These calculated values have been blurred a little, so none is exact.

With approximate hybrid DFT (HSE06), the segregation energy (from the interior of Si0.75Ge0.25) for H as an interstitial at the interface of Si on Si0.75Ge0.25(001) (1.66×10¹⁴ per cm²) (remark: the alloy is an ordered stand-in) is -0.13 eV.
With exchange and correlation described by approximate hybrid DFT (HSE06), the segregation energy (from the interior of In0.25Ga0.75N) for the In0.25Ga0.75N/GaN(0001) heterostructure with an interfacial N atom replaced by As (2.85×10¹⁴ cm⁻²) is -0.11 eV.
The segregation energy (from the interior of GaAs) that approximate DFT (r2SCAN) assigns to interstitial H at the AlAs/GaAs(001) interface (1.56×10¹⁴ cm⁻²) (remark: a nearly equal site gives another shift) is -0.08 eV.
Approximate DFT (r2SCAN) puts the segregation energy (from the interior of In0.5Ga0.5P) for substitutional Fe on the Ga or In site at the In0.5Ga0.5P/GaAs(001) heterointerface (1.56×10¹⁴ cm⁻²) at about 0.08 eV.
Our approximate hybrid DFT (HSE06) estimate of the segregation energy (from the interior of Ge) for Bi in place of Ge or Si at the interface of Ge on Si(110) (1.59×10¹⁴ per cm²) is about 0.1 eV.
Based on approximate hybrid DFT (HSE06), the segregation energy (from the interior of Si) for C replacing Ge or Si at the interface between Si0.5Ge0.5 and the Si(111) substrate (1.95×10¹⁴ cm⁻²) (remark: the alloy is an ordered stand-in) is estimated at 0.00 eV.
Next is B replacing Ge or Si at the interface between Si0.75Ge0.25 and the Si(001) substrate (0.84×10¹⁴ cm⁻²) (remark: the alloy is an ordered stand-in), where approximate DFT (r2SCAN) puts the segregation energy (from the interior of Si) at -0.1 eV.
The approximate DFT (r2SCAN) result for the segregation energy (from the interior of Si) of Br_i at the Ge/Si(001) heterointerface (0.84×10¹⁴ cm⁻²) is -0.36 eV.
System: N in place of Ge or Si at the interface of Si on Si0.75Ge0.25(001) (0.83×10¹⁴ per cm²) (remark: another sort of site lies lower; the alloy is an ordered stand-in; a nearly equal site gives another shift); functional: approximate DFT (r2SCAN); segregation energy (from the interior of Si): -0.13 eV.
Approximate DFT (r2SCAN) puts the segregation energy (from the interior of Si0.75Ge0.25) for Cl as an interstitial at the interface of Si0.75Ge0.25 on Si(110) (1.19×10¹⁴ per cm²) (remark: the alloy is an ordered stand-in) at 0.0 eV.
The segregation energy (from the interior of In0.5Ga0.5As) that approximate DFT (r2SCAN) assigns to an interfacial Zn impurity occupying the Al, Ga or In site in the In0.5Al0.5As-on-In0.5Ga0.5As(001) heterostructure (1.44×10¹⁴ cm⁻²) is about 0.1 eV.
